compound	space group	system	method	remark	result
Mn<sub>12</sub>Y<sub>2</sub>P<sub>7</sub>	P-6	-	ML-r2SCAN	-	DOS(E<sub>F</sub>) 0.527 per eV per atom
HfPt4Mn5	P4/mmm	-	ML-r2SCAN	-	imaginary part of the interband dielectric function at 5 eV 8.48
HfY<sub>2</sub>N<sub>2</sub>S<sub>2</sub>	I4/mmm	-	ML-r2SCAN	-	optical anisotropy Δn 0.045
BiMg<sub>2</sub>Cs<sub>2</sub>Sb	P4mm	-	ML-r2SCAN+rVV10 shifted to the HSE06 gap	-	RI at 589 nm 3.43
Os<sub>2</sub>PrSi<sub>2</sub>	I4/mmm	-	ML-r2SCAN	-	unscreened plasma energy (minimum over polarisation directions) 4.09 eV
YVO<sub>4</sub>(100)/BaSe(100) interface	-	-	ML-r2SCAN+rVV10 with HSE06 band edges	-	E<sub>c</sub>(YVO<sub>4</sub>) - E<sub>c</sub>(BaSe) -1.37 eV
Li5AlO4	Pbca	Cr on Li's site	ML-DD-RSH-CAM	further charges may be stable	donor ionization energy (+/0) 2.60 eV
CaSr<sub>2</sub>P<sub>4</sub>	Fdd2	-	ML-r2SCAN+rVV10	-	ω<sub>LO</sub>,max at Γ 415 1/cm
Cu<sub>2</sub>MgCaAs<sub>2</sub>	R-3m	-	ML-r2SCAN	-	imaginary part of the interband dielectric function at 1 eV 1.07
Y<sub>2</sub>CuSi<sub>2</sub>O<sub>7</sub>F<sub>2</sub>	P-1	-	ML-r2SCAN	-	total infrared intensity 9718 km/mol
Ca(111) on BaSO4(001) (baryte structure)	-	-	ML-r2SCAN+rVV10	-	interfacial distance 2.06 angstrom
MgSiN<sub>2</sub>	Cmce	-	ML-r2SCAN	-	non-SOC r2SCAN band gap 4.28 eV
LuTl<sub>3</sub>Te<sub>2</sub>MoS<sub>4</sub>	Pnma	-	ML-r2SCAN+rVV10	-	average phonon frequency ⟨ω⟩ 136 1/cm
MoNdO<sub>4</sub>Cl	Pbam	-	ML-r2SCAN	4f levels left out	predicted direct band gap 3.34 eV
Pt(001) bonded to NbN(110)	-	-	ML-r2SCAN+rVV10	-	interfacial distance 2.02 angstrom
MnSc2Sn	P4/mmm	-	ML-r2SCAN	-	optical reflectivity R at 633 nm 49.8 %
LaPd2SiGa	P-3m1	-	ML-r2SCAN	-	second-order elastic constant C<sub>33</sub> 152 GPa
Ga<sub>7</sub>Au<sub>2</sub>La<sub>3</sub>	Cmmm	-	ML-r2SCAN	-	volume-normalized absorption cross section of a small nanosphere in water (700–1350 nm) 4.62 μm²/μm³
BiSiF<sub>7</sub>	P2<sub>1</sub>/c	-	ML-r2SCAN+SOC	-	coefficient α of the linear-in-k spin splitting in the conduction band 0.0000 eV Å
OsGeSi	P4mm	-	ML-r2SCAN	-	interconnect figure of merit ρλ 72 ×10⁻¹⁶ Ω m²
PdMgCa	Pnma	-	ML-r2SCAN	-	imaginary part of the interband dielectric function at 0.5 eV 65
InHfIr<sub>2</sub>	P4/mmm	-	ML-r2SCAN	-	Debye velocity 2.55 km/s
GaCuBaSr	Amm2	-	ML-r2SCAN	-	imaginary part of the interband dielectric function at 1 eV 23.2
VHfAsTe	R3m	-	ML-r2SCAN+rVV10	-	imaginary part of the interband dielectric function at 0.75 eV 21.6
UCuO<sub>4</sub>	Pmn2<sub>1</sub>	-	ML-r2SCAN shifted to the HSE06 gap	-	Abbe coefficient 16.3
BaIn2Te4	P2/m	-	ML-r2SCAN+rVV10	-	net magnetization 0.000 μ_B/atom
ZrSr<sub>2</sub>Se<sub>4</sub>	I4/mmm	-	ML-r2SCAN+rVV10 shifted to the HSE06 gap	-	optical birefringence (λ → ∞) 0.098
Li(100) grown on CuTe(001)	-	-	ML-r2SCAN+rVV10	-	work function of Li minus that of CuTe -1.71 eV
SrHg3Se4	Pm	-	ML-r2SCAN+rVV10 shifted to the HSE06 gap	-	photon energy at which the direct absorption coefficient reaches 1 μm⁻¹ 1.13 eV
La4SbTe3	I4/mmm	-	ML-r2SCAN+rVV10	-	optical reflectivity R at 650 nm 19.8 %
Bi<sub>2</sub>ZrF<sub>8</sub>	P-1	-	ML-r2SCAN shifted to the HSE06 gap	-	RI at 589 nm 1.90
B2TeS2	P2/m	-	ML-r2SCAN+rVV10	-	mean atomic volume 19.4 Å³/atom